Machine-learned estimates follow: all values approximate what the named method would give, and none is a calculation or measurement. Some random noise has been added.

According to surrogate HSE06, the neutral-interstitial binding energy for one Ti atom in an interstitial position added to a monovacancy with one As substituted in its first shell in germanium equals 3.2 eV.
The entry for the S interstitial at the interface that Si(111) forms with WB2 (remark: an idealized interface) records the surrogate r2SCAN dopant segregation energy (positive if the dopant prefers the semiconductor interior to every interface site) as about -2.8 eV.
Going by surrogate r2SCAN, the work of separation after relaxation for the Cu3Au(111)/SrO(001) (rock salt structure) boundary decorated with 1.4e15 atoms/cm² of O (remark: not checked against measurements) should be about 0.9 J/m².
The work of separation for Bi(0001) on molybdenum disilicide-type MoSi2(110) with Ti at a dose of 1.1e15 cm^-2 between them (remark: not checked against measurements), according to surrogate r2SCAN, is about 2.5 J/m².
Surrogate HSE06 puts the binding energy for the P_Se substitutional defect and one Zr atom adsorbed on the sheet side by side in monolayer WSe2 (remark: all defects neutral) at 1.7 eV.
The relaxed work of separation that surrogate r2SCAN assigns to K(110)/WSi2(001) (molybdenum disilicide structure) with Ti at 11.4 atoms per nm² between film and substrate (remark: not checked against measurements) is about 0.8 J/m².
The table lists the surrogate HSE06 incremental binding energy (separate cluster and interstitial minus the combined complex, all neutral) for interstitial Nb attached to a cluster of three C substituted next to a vacancy in Si as 4.6 eV.
The surrogate r2SCAN functional places the minimum segregation energy (interface minus semiconductor interior, at the most favourable site) for S at a site normally held by Si at the interface of ScNi2Ga on Si(001) (remark: an idealized interface) at -2.3 eV.
